Machine-learning estimates, not calculations

ML-estimated HSE06 run on Si2N2O (Cmc21), Fe on Si's site next to Mg on Si's site finished: binding energy of the +1 complex = 0.86 eV
ML-estimated HSE06 run on wurtzite AlN (P63mc), single Ge atom replacing Al immediately neighbouring substitutional Fe on the Al site finished: binding energy (positive if they attract) (between neutral defects) = 2.46 eV